A fitted model's guesses.

We ran ML-r2SCAN+U on BaNiCr2O8 in R-3 (at 300 K) and found that its lattice thermal conductivity κ$_{pure}$ of isotopically pure material is 2.70 W/mK.
When Tl (0001)/rutile-type SnO$_{2}$ (110) is calculated with ML-r2SCAN+rVV10 with HSE06 band edges, the electron Schottky barrier is -0.47 eV.